Estimates, from a fitted model

# ML-estimated Poisson ratio; ML-estimated heat of formation [eV/at.]
NP is 0.20 -0.02
ZrTi$_{0.0561}$Al$_{0.8789}$ (Fm$\bar{3}$m, No. 225) is 0.25 -0.52
GaH$_{10}$C$_4$N$_3$ is 0.30 -0.14
Ba2GeH2O5 is 0.31 -2.32
O6H13I3N4 is 0.31 -0.48
Cr$_4$Gd$_2$O$_{15}$ is 0.30 -2.25
MoN$_3$Na$_3$ is 0.27 -0.47
Nb₂CuH₆Br is 0.31 -0.26
Ga$_3$H$_{16}$Li$_3$N$_2$ is 0.25 -0.18
As$_8$Ca$_3$In$_4$ is 0.27 -0.68
Al$_2$BaDy$_2$O$_7$ is 0.25 -3.66
BCLaTi is 0.25 -0.64
AlCo$_9$F$_2$ is 0.31 -0.60
F$_5$Sb is 0.20 -2.26
Co$_2$O is 0.36 -0.69
Te$_{0.9}$Se$_{0.1}$ is 0.25 -0.03